Learned estimates of DFT results (not calculations).

| Crystal | Theory | Remark | Zero-frequency dielectric constant |
|---|---|---|---|
| amorphous Si84Al8Sr8 oxynitride with 64% N | ML-r2SCAN | a learned potential made the glass | 8.1 |
| melt-quenched amorphous 51.5In$_{2}$O$_{3}$–31.8SnO$_{2}$–16.7SiO$_{2}$ (mol%) | ML-r2SCAN | a learned potential made the glass | 14.6 |
| melt-quenched amorphous 74.2SrO–25.8La$_{2}$O$_{3}$ (mol%) | ML-r2SCAN | a learned potential made the glass | 17.9 |
| melt-quenched amorphous 58.5ZrO$_{2}$–35.1SiO$_{2}$–6.4B$_{2}$O$_{3}$ (mol%) | ML-r2SCAN | a learned potential made the glass | 12.4 |
| melt-quenched amorphous Al$_{0.48}$Si$_{0.44}$Zr$_{0.08}$O$_{1.369}$N$_{0.261}$ | ML-r2SCAN | a learned potential made the glass | 7.8 |
| amorphous Si80N14W4P2 oxide | ML-r2SCAN | a learned potential made the glass | 4.37 |
| melt-quenched amorphous 61SiO$_{2}$–32.1TiO$_{2}$–7B$_{2}$O$_{3}$ (mol%) | ML-r2SCAN | a learned potential made the glass | 6.25 |
| melt-quenched amorphous 52SiO$_{2}$–16.7Nb$_{2}$O$_{5}$–16.7Sc$_{2}$O$_{3}$–14.7MgO (mol%) | ML-r2SCAN | a learned potential made the glass | 11.3 |
| melt-quenched amorphous 62.7HfO$_{2}$–29.2MgO–8.1La$_{2}$O$_{3}$ (mol%) | ML-r2SCAN | a learned potential made the glass | 18.6 |
| amorphous Ge23P4Te70S3 | ML-r2SCAN | a learned potential made the glass | 26.4 |
| melt-quenched amorphous Te$_{24}$Se$_{56}$Si$_{20}$ | ML-r2SCAN | a learned potential made the glass | 10.3 |
| melt-quenched amorphous Hf$_{0.85}$Si$_{0.15}$O$_{1.714}$N$_{0.19}$ | ML-r2SCAN | a learned potential made the glass | 17.3 |
| amorphous Ga32As8Se60 | ML-r2SCAN | a learned potential made the glass | 11.5 |
| amorphous Zr45Al42Hf13 oxide | ML-r2SCAN | a learned potential made the glass | 17.0 |
| melt-quenched amorphous B$_{0.5}$Si$_{0.5}$O$_{1.43}$N$_{0.214}$ | ML-r2SCAN | a learned potential made the glass | 3.91 |
| melt-quenched amorphous 58Nb$_{2}$O$_{5}$–20.5Ta$_{2}$O$_{5}$–21.4ZrO$_{2}$ (mol%) | ML-r2SCAN | a learned potential made the glass | 22.2 |
| melt-quenched amorphous Sb$_{31}$Ge$_{9}$S$_{49}$Se$_{11}$ | ML-r2SCAN | a learned potential made the glass | 16.1 |
| melt-quenched amorphous 32.7Ta$_{2}$O$_{5}$–63.9SiO$_{2}$–3.4Li$_{2}$O (mol%) | ML-r2SCAN | a learned potential made the glass | 9.2 |
| melt-quenched amorphous Ca$_{0.64}$Si$_{0.36}$O$_{0.48}$N$_{0.587}$ | ML-r2SCAN | a learned potential made the glass | 13.2 |
| melt-quenched amorphous 35.1Nb$_{2}$O$_{5}$–47.3TiO$_{2}$–17.6La$_{2}$O$_{3}$ (mol%) | ML-r2SCAN | a learned potential made the glass | 25.7 |
| melt-quenched amorphous Ge$_{48}$Te$_{21}$Se$_{23}$S$_{8}$ | ML-r2SCAN | a learned potential made the glass | 23.8 |
| melt-quenched amorphous 63HfO$_{2}$–19.2La$_{2}$O$_{3}$–17.8Nb$_{2}$O$_{5}$ (mol%) | ML-r2SCAN | a learned potential made the glass | 21.6 |
| amorphous Ta54As23Si18Zr5 oxide | ML-r2SCAN | a learned potential made the glass | 12.5 |
| amorphous Ba50Al50 oxide | ML-r2SCAN | a learned potential made the glass | 12.4 |